Learned estimates of DFT results for real and hypothetical materials:

When 1L WSi2N4 contacted by TiC (100) is calculated with ML-r²SCAN+rVV10 with HSE06 band edges (remark: this method failed a lab check), the electron barrier is 1.39 eV.

When the (102) surface of HgMg3Te4 [I-42m] is calculated with ML-r²SCAN+rVV10, the ionization energy is 5.84 eV.

When a triclinic Li3V2Ga3Se3S9(-111) slab [P-1, #2] is calculated with ML-DFT (r2SCAN), the surface energy is 0.22 J/m2.

When the V_{O} defect in trigonal Ba2CaO3 [P-3m1, #164] (in the growth regime where the defect forms most readily) is calculated with ML-r²SCAN with HSE06 band edges (remark: further charges may be stable), the formation energy with Fermi level in mid gap is -1.71 eV.

When glassy In–Zn–Sn–O (25.5 at.% In, 8.5 at.% Zn, 6.5 at.% Sn and 59.6 at.% O) is calculated with ML-r²SCAN+rVV10 (remark: a learned potential made the glass), the density is 6.65 g/cm³.

When tetragonal MnNb4C4 [I4/m, #87] is calculated with ML-DFT (r2SCAN), the phonon-limited resistivity at 300 K is 58 μΩ cm.

When amorphous C62Si8N13H17 at 3.173 g/cm³ is calculated with ML-r²SCAN+rVV10 (remark: a learned potential made the glass), the formation energy is 0.26 eV/atom.

When a monoclinic Cu3GaO6(001) slab [C2/m, #12] is calculated with ML-r²SCAN+U+rVV10, the ionization energy is 7.47 eV.